ML-r2SCAN meta-GGA gives the (112) surface of Ti4NiAu in P4/mmm an electron work function of 3.98 eV.
ML-r2SCAN meta-GGA gives Dy2SiGeO2 in Pm (remark: 4f levels left out) a predicted band gap of 0.19 eV.
ML-r2SCAN meta-GGA gives Ti6Tc7Al16 in Cm, no. 8 a G-modulus of 78 GPa.
ML-r2SCAN+rVV10 gives monolayer PtTe2 on Au(110) an energy per unit area to separate the interface into unrelaxed slabs of 1.11 J/m².
ML-r2SCAN0 predicts that K3ReO5 in P21, no. 4 has a predicted band gap of 5.36 eV.
ML-r2SCAN meta-GGA gives HfZn16B4C15 in P-3m1, no. 164 a predicted band gap of 0.00 eV.
ML-HSE06 hybrid DFT predicts that Sr2ZnMoO6 in Fm-3m has a predicted band gap of 3.50 eV.
ML-DFT-LDA predicts that MgAg5Sn in C2/c, no. 15 has a predicted band gap of 0.00 eV.